# Values estimated by a neural network (not simulated directly)

CaSc4Ga4S6O7 [P21] by ML-DFT (r2SCAN) → effective mass of electrons 2.61 m_0
MoPt2Si3 on Si(001) by ML-r2SCAN with HSE06 band edges (remark: this method failed a lab check) → electron Schottky barrier 0.70 eV